Estimated by a model fitted to DFT

According to estimated r2SCAN+rVV10, hexagonal Mg(10-11)/tetragonal LuVO₄(110) (remark: this method failed a lab check: work of separation) has an interfacial work of separation of 1.03 J/m². At the estimated r2SCAN+rVV10 level, Fm-3m InTe(111) on I4/mmm TiGa3(112) shows an interfacial work of separation of 1.14 J/m². According to estimated r2SCAN+rVV10, orthorhombic Ni₂Si(100)/rhombohedral PdCoO₂(0001) has an interfacial work of separation of 4.81 J/m². According to estimated r2SCAN+rVV10, tetragonal AgLaOS(102)/trigonal CaMg₂Sb₂(0001) has an interfacial work of separation of 1.11 J/m². According to estimated r2SCAN+rVV10, orthorhombic Ba₂ZnBi₂(010)/rhombohedral B(01-12) has an interfacial work of separation of 1.41 J/m². According to estimated r2SCAN+rVV10, cubic ZrB₁₂(111)/tetragonal CuAu(110) has an interfacial work of separation of 3.25 J/m². At the estimated r2SCAN+rVV10 level, cubic InAs(110)/trigonal BaMg₂Bi₂(0001) shows an interfacial work of separation of 0.71 J/m². According to estimated r2SCAN+rVV10, orthorhombic Sr₂Ta₂O₇(010)/orthorhombic LaInO₃(001) has an interfacial work of separation of 1.33 J/m². According to estimated r2SCAN+rVV10, Pm-3m HoTl(111) on P42/mnm TiO2(101) (remark: this method failed a lab check: work of separation) has an interfacial work of separation of 2.77 J/m². At the estimated r2SCAN+rVV10 level, cubic KZnF₃(110)/cubic AlP(110) shows an interfacial work of separation of 1.55 J/m². At the estimated r2SCAN+rVV10 level, the TiSi(110)/Pt(111) interface (remark: this method has passed no lab check, and failed one on pairs that react) shows an interfacial work of separation of 4.27 J/m². According to estimated r2SCAN+rVV10, CsCl-type HoRh(110)/trigonal Mg₃Sb₂(01-11) (remark: this method failed a lab check: work of separation) has an interfacial work of separation of 1.57 J/m². According to estimated r2SCAN+rVV10, Fm-3m Cu(111) on P-3m1 ZrS2(0001) (remark: this method failed a lab check: work of separation) has an interfacial work of separation of 0.93 J/m². At the estimated r2SCAN+rVV10 level, cubic perovskite KTaO₃(110)/orthorhombic Sr₂Nb₂O₇(010) shows an interfacial work of separation of 0.97 J/m². According to estimated r2SCAN+rVV10, Fd-3m CoAl2O4(111) on P63/mmc K3P(10-10) has an interfacial work of separation of 1.41 J/m². According to estimated r2SCAN+rVV10, tetragonal MoSi₂(001)/body-centered cubic Li(100) has an interfacial work of separation of 2.27 J/m². At the estimated r2SCAN+rVV10 level, cubic V₃Sb(100)/cubic TiN(100) shows an interfacial work of separation of 2.6 J/m². According to estimated r2SCAN+rVV10, monoclinic Pt₃Si(11-1)/tetragonal TiAl(110) has an interfacial work of separation of 4.3 J/m². According to estimated r2SCAN+rVV10, monoclinic NbSe₃(10-1)/cubic ZrO₂(110) (remark: this method failed a lab check: work of separation) has an interfacial work of separation of 0.43 J/m². According to estimated r2SCAN+rVV10, the Sn-ended Zr₂SnC(0001)/Ce(111) interface (remark: this method has passed no lab check, and failed one on pairs that react) has an interfacial work of separation of 2.8 J/m². At the estimated r2SCAN+rVV10 level, Pm-3m RuAl(111) on P63/mmc Zr(0001) shows an interfacial work of separation of 5.4 J/m². According to estimated r2SCAN+rVV10, orthorhombic PtSi(101)/cubic Rb₂Se(110) (remark: this method failed a lab check: work of separation) has an interfacial work of separation of 0.95 J/m². At the estimated r2SCAN+rVV10 level, rhombohedral CaCO₃(21-34)/α-BaCu₂Se₂(001) shows an interfacial work of separation of 0.89 J/m². At the estimated r2SCAN+rVV10 level, tetragonal NbPd₃(001)/tetragonal WB(001) shows an interfacial work of separation of 4.89 J/m². According to estimated r2SCAN+rVV10, face-centered cubic Pt(100)/orthorhombic inverse perovskite Sr₃SiO(010) (remark: this method failed a lab check: work of separation) has an interfacial work of separation of 2.28 J/m². At the estimated r2SCAN+rVV10 level, the diamond-type C(111)/Fe(110) interface (remark: this method failed its lab check) shows an interfacial work of separation of 2.45 J/m². At the estimated r2SCAN+rVV10 level, orthorhombic ScGe(001)/monoclinic Nb₂O₅(100) (remark: this method failed a lab check: work of separation) shows an interfacial work of separation of 1.71 J/m². According to estimated r2SCAN+rVV10, bcc Cr(110)/tetragonal Ba₂Nb₅O₉(001) has an interfacial work of separation of 2.18 J/m². According to estimated r2SCAN+rVV10, cubic Nb₃Ge(100)/tetragonal LaOF(001) (remark: this method failed a lab check: work of separation) has an interfacial work of separation of 1.36 J/m². At the estimated r2SCAN+rVV10 level, the Al-ended AlB₂(0001)/Hf(0001) interface (remark: this method has passed no lab check, and failed one on pairs that react) shows an interfacial work of separation of 3.78 J/m². According to estimated r2SCAN+rVV10, trigonal Ag₂F(10-10)/orthorhombic ZrGeTe₄(010) (remark: this method failed a lab check: work of separation) has an interfacial work of separation of 0.68 J/m². According to estimated r2SCAN+rVV10, cubic CoAl(100)/cubic Si(100) (remark: this method failed a lab check: work of separation) has an interfacial work of separation of 6.27 J/m².